# ML estimates (not calculations)

ML-hybrid DFT (HSE06) run on BaAg2SiSe4 (space group I222, orthorhombic) finished: predicted electronic band gap = 1.16 eV
ML-DFT (r2SCAN) run on AgSbSe2 (silver antimony selenide) (space group C2/c, monoclinic), (11-1) facet finished: surface energy = 0.22 J/m²
ML-DFT (r2SCAN) run on Al2O3–Ca3Ir interface (remark: a learned potential made the glass) finished: unrelaxed interfacial separation energy per unit area = 2.43 J/m²
ML-DFT (r2SCAN) run on Sr4Tb3YB4 (space group C2, monoclinic) finished: resistivity ρ at 300 K = 58 μΩ·cm
an ML model of a dielectric-dependent hybrid+SOC run on β-In0.25Ga1.75O3/β-Al0.5In0.5GaO3 on β-AlIn0.25Ga0.75O3(010) (remark: this method failed a lab check) finished: VBO (first layer − the second layer) = -0.25 eV
ML-HSE06+SOC run on In0.25Al0.75As0.125P0.875/In0.3125Al0.6875As0.4375P0.5625 heterojunction, strained to GaAs (001) (remark: this method failed a lab check) finished: CBO (second layer − the first layer) = 0.17 eV
ML-r2SCAN+rVV10 with HSE06 band edges run on Fm-3m ThGe (100)/P-4m2 InGaAs2 (100) [zincblende (110)] stack (remark: this method failed a lab check) finished: Schottky barrier height for electrons = 0.05 eV
ML-DFT (r2SCAN) run on a-SiO2/a-HfO2 heterostructure with a ternary oxide interlayer of 75 cation% Lu and 25 cation% Sr (remark: a learned potential made the glass; this method failed a lab check; the HfO2 is largely crystalline) finished: ΔV_T = -0.497 V
ML-r2SCAN+rVV10 run on Ga(010) on PtSi(011) (MnP structure) (remark: this method failed a lab check) finished: work of separation = 2.07 J/m²
ML-r2SCAN+rVV10 run on Nb4Ga2PdS9 (space group C2/c, monoclinic) finished: ħω_p = 0.94 eV
ML-DFT (r2SCAN) run on LuMo(PO4)3 (07-72) (space group R-3, rhombohedral) finished: surface energy = 0.81 J/m²
ML-r2SCAN, quasi-harmonic to first order run on Sc6Fe16Ga7Bi (space group Fm-3m) finished: r²SCAN orientation-averaged coefficient of linear thermal expansion at room temperature = 10.2 ppm/K
ML-DFT (r2SCAN) run on ZnGa3Re3Au3 (space group R3m, rhombohedral) finished: shear modulus μ = 44.5 GPa
ML-DFT (r2SCAN) run on K3NaH4 (space group Cmmm, orthorhombic) finished: predicted electronic band gap = 3.76 eV
ML-HSE06+SOC run on GaAs/InAs0.9375P0.0625 heterojunction, strained to GaSb (110) (remark: this method failed a lab check) finished: VBO (first layer − the second layer) = 0.29 eV
ML-DFT (r2SCAN) run on YRh6P4 (space group P-6, hexagonal) finished: ħω_p = 2.11 eV
ML-DFT (r2SCAN) run on LaRh2 on InGaAs2(001) finished: interfacial energy = -0.31 J/m²
ML-DFT (r2SCAN) run on Cd6TiO8 (210) (space group Fm-3m, cubic) finished: surface energy = 1.05 J/m²
ML-DFT (r2SCAN) run on YNpO4 (space group R-3m) finished: predicted electronic band gap = 0.75 eV
ML-r2SCAN with HSE06 band edges run on K3Mo2O6F3 (space group P6_3/mmc, hexagonal), S_F, under the most favorable growth conditions for the defect (remark: further charges may be stable) finished: E_form (E_F at midgap) = 2.03 eV
ML-r2SCAN+rVV10 with HSE06 band edges run on V (110)–1L antimonene interface (remark: this method failed a lab check) finished: Schottky barrier height for electrons = 0.79 eV
ML-r2SCAN with HSE06 band edges run on La3Sn7/AlGaN2 (10-10) (remark: this method failed a lab check) finished: Schottky barrier height for electrons = 1.90 eV
ML-r2SCAN+rVV10 run on amorphous Al42Si35Hf23 oxynitride with 28% N (remark: a learned potential made the glass) finished: per-atom formation energy = -2.65 eV per atom
ML-r2SCAN+rVV10 run on Zn4Te4As2S3 (11-20) (space group P3m1, trigonal) finished: VBM depth below vacuum = 5.21 eV
ML-hybrid DFT (HSE06) run on Mg2ScSbO6 (0001) (space group R-3, rhombohedral), from the bulk band edges finished: VBM depth below vacuum = 6.74 eV
ML-r2SCAN with HSE06 band edges run on Rh2Si/ZnO (0001) (remark: this method failed a lab check) finished: Schottky barrier height for electrons = -0.45 eV
ML-hybrid DFT (HSE06) run on NaAgS2O3·H2O (space group Pc, monoclinic) finished: predicted electronic band gap = 3.86 eV
ML-r2SCAN+rVV10 run on LiAgSe2 (space group P2_1/c, monoclinic), temperature: 300 finished: lattice contribution to the thermal conductivity at room temperature (directional average, single isotope per element, r2SCAN + BTE) = 0.92 W/(m·K)
ML-PBE0 run on Sr(O2)2 (space group P-1) finished: formation energy = -1.08 eV per atom
ML-r2SCAN+rVV10 run on Al3Sc (111) bonded to tetragonal zirconia-structured HfO2 (001) (remark: this method failed a lab check) finished: work of separation = 1.32 J/m²
ML-DFT (r2SCAN) run on melt-quenched amorphous Ga71Sb29 (remark: a learned potential made the glass) finished: DC dielectric constant = 24.2
ML-r2SCAN with HSE06's shift run on amorphous Al91Ni9 oxide (remark: a learned potential made the glass; this method failed a lab check) finished: predicted Tauc-plot optical bandgap = 4.84 eV